According to ML-HSE06 hybrid DFT, a Na_Ga center in trigonal Al1 Ga1 Na2 O4 in P-3m1, #164 (remark: further charges may be stable) has a (+1/0) CTL above the VBM of 0.5 eV. At the ML-HSE06 + SOC level, the interface of InAs1−xSbx (x = 0.375) with In0.5625Ga0.4375As0.625Sb0.375, coherently strained to (001)-oriented GaSb (remark: this method failed a lab check) shows a valence band discontinuity ΔE_v (positive if higher in the first layer) of 0.1 eV.